Q: What does ML-r2SCAN+rVV10 give for YPO3 (R-3)?
A: The mean electron mass is 1.66 m_e.